ML estimates for known or invented materials

Calculations on LaBeAs2 (P4/nmm) with ML-r²SCAN yield an estimated band-gap energy of 0.00 eV.
With ML-r2SCAN with HSE06 band edges, we obtain for a Hf interstitial in ordered Hf0.5Ti0.5O2 (Cmmm, orthorhombic) (Δμ at the growth limit of lowest defect ΔHf) (remark: further charges may be stable) a defect formation energy E^f for a mid-gap Fermi level of -2.36 eV.
Calculations on amorphous Tm0.9V0.1O1.6 on Si with ML-r2SCAN with hybrid band edges (remark: a learned potential made the glass; this method failed a lab check; 4f levels left out) yield a conduction band offset (Tm0.9V0.1O1.6 relative to Si) of 1.35 eV.
Calculations on monolayer PdS2 on TiSe2 with ML-r2SCAN+rVV10 yield an unrelaxed W_sep of 0.28 J m⁻².
With ML-r²SCAN, we obtain for Ac2PPd6S4 (P42/mcm) an estimated band-gap energy of 0.00 eV.
Calculations on VMo4Se10 (R3m, rhombohedral) with ML-r2SCAN+rVV10 (remark: without LO-TO splitting) yield a highest Γ-point phonon frequency of 371 cm^-1.
Calculations on amorphous Nb51B25Ta24 oxide with ML-r2SCAN with HSE06's shift (remark: a learned potential made the glass; this method failed a lab check) yield an estimated optical gap E_opt from Tauc extrapolation of 4.30 eV.
With ML-r2SCAN+rVV10, we obtain for Cs2PbC14Bi6 (Pm, monoclinic) a formation energy of -0.06 eV/atom.
With ML-r2SCAN+U, we obtain for Cu2MnTeO6 (R3, rhombohedral) a formation energy of -1.21 eV/atom.
Calculations on melt-quenched amorphous silicon titanium oxide (Ti/(Si+Ti) = 0.46) with ML-HSE06 (remark: a learned potential made the glass) yield an estimated energy gap including band tails of 4.52 eV.
With ML-HSE06, we obtain for BaGe2O5 (001) (C2/c, monoclinic) (from the bulk band edges) an E_vac − E_VBM of 5.83 eV.
Calculations on the (110) surface of CsMgAsO4 (Pna21) with ML-r²SCAN yield an E_vac − E_VBM of 5.51 eV.